{"formula": "LaScO3/La0.5Bi0.5In0.5Y0.5O3 heterostructure, coherently strained to (001)-oriented BaSn0.5Ti0.5O3", "xc": "an ML model of a dielectric-dependent hybrid + SOC", "remark": "this method failed a lab check", "valence-band offset (first layer minus the second layer) [eV]": -0.75}
{"formula": "BiInO3/SrxPb1−xHfO3 (x = 0.5) heterostructure, coherently strained to (001)-oriented SrTiO3", "xc": "an ML model of a dielectric-dependent hybrid + SOC", "remark": "this method failed a lab check", "valence-band offset (first layer minus the second layer) [eV]": 0.02}
{"formula": "NaSbO3/LaAlO3 heterostructure, coherently strained to (001)-oriented LSAT", "xc": "an ML model of a dielectric-dependent hybrid + SOC", "remark": "this method failed a lab check", "valence-band offset (first layer minus the second layer) [eV]": -0.84}
{"formula": "β-AlGaO3/β-(InxGa1−x)2O3 (x = 0.125) heterostructure, coherently strained to (−201)-oriented β-Al0.25Ga1.75O3", "xc": "an ML model of a dielectric-dependent hybrid + SOC", "remark": "this method failed a lab check", "valence-band offset (first layer minus the second layer) [eV]": -0.33}
{"formula": "BaTiO3/PbTixGe1−xO3 (x = 0.75) heterostructure, coherently strained to (001)-oriented PbHf0.75Ti0.25O3", "xc": "an ML model of a dielectric-dependent hybrid + SOC", "remark": "this method failed a lab check", "valence-band offset (first layer minus the second layer) [eV]": -0.64}
{"formula": "LaAlO3/AgTaO3 heterostructure, coherently strained to (001)-oriented NaTa0.5Sb0.5O3", "xc": "an ML model of a dielectric-dependent hybrid + SOC", "remark": "this method failed a lab check", "valence-band offset (first layer minus the second layer) [eV]": -0.72}
{"formula": "β-Al0.25In1.75O3/β-Al0.25In0.25Ga1.5O3 on β-Al0.75Ga1.25O3(−201)", "xc": "an ML model of a dielectric-dependent hybrid + SOC", "remark": "this method failed a lab check", "valence-band offset (first layer minus the second layer) [eV]": 0.61}
{"formula": "NaSbO3/LaScO3 heterostructure, coherently strained to (001)-oriented KTaO3", "xc": "an ML model of a dielectric-dependent hybrid + SOC", "remark": "this method failed a lab check", "valence-band offset (first layer minus the second layer) [eV]": -0.65}
{"formula": "SrxPb1−xSnO3 (x = 0.5)/BaxPb1−xTiO3 (x = 0.5) heterostructure, coherently strained to (001)-oriented Ba0.5Sr0.5TiO3", "xc": "an ML model of a dielectric-dependent hybrid + SOC", "remark": "this method failed a lab check", "valence-band offset (first layer minus the second layer) [eV]": -0.34}
{"formula": "CaSnO3/KxAg1−xNbO3 (x = 0.5) heterostructure, coherently strained to (001)-oriented KNbO3", "xc": "an ML model of a dielectric-dependent hybrid + SOC", "remark": "this method failed a lab check", "valence-band offset (first layer minus the second layer) [eV]": -1.12}
{"formula": "SrSnO3/LaScO3 heterostructure, coherently strained to (001)-oriented PbSnO3", "xc": "an ML model of a dielectric-dependent hybrid + SOC", "remark": "this method failed a lab check", "valence-band offset (first layer minus the second layer) [eV]": -0.60}
{"formula": "β-Al1.25In0.5Ga0.25O3/β-(AlxGa1−x)2O3 (x = 0.25) heterostructure, coherently strained to (001)-oriented β-Al0.75Ga1.25O3", "xc": "an ML model of a dielectric-dependent hybrid + SOC", "remark": "this method failed a lab check", "valence-band offset (first layer minus the second layer) [eV]": -0.02}
{"formula": "β-Al0.75In0.25GaO3/β-Al0.5In0.25Ga1.25O3 on β-Al1.25In0.5Ga0.25O3(001)", "xc": "an ML model of a dielectric-dependent hybrid + SOC", "remark": "this method failed a lab check", "valence-band offset (first layer minus the second layer) [eV]": -0.09}
{"formula": "Ca0.5Pb0.5SnO3/KTa0.75Sb0.25O3 on SrTiO3(001)", "xc": "an ML model of a dielectric-dependent hybrid + SOC", "remark": "this method failed a lab check", "valence-band offset (first layer minus the second layer) [eV]": 1.27}
{"formula": "β-AlInxGa1−xO3 (x = 0.25)/β-(InxGa1−x)2O3 (x = 0.125) heterostructure, coherently strained to (001)-oriented β-Al0.75Ga1.25O3", "xc": "an ML model of a dielectric-dependent hybrid + SOC", "remark": "this method failed a lab check", "valence-band offset (first layer minus the second layer) [eV]": -0.16}
{"formula": "LaAl0.75Sc0.25O3/Ba0.5Pb0.5SnO3 on PrScO3(001)", "xc": "an ML model of a dielectric-dependent hybrid + SOC", "remark": "this method failed a lab check", "valence-band offset (first layer minus the second layer) [eV]": 0.01}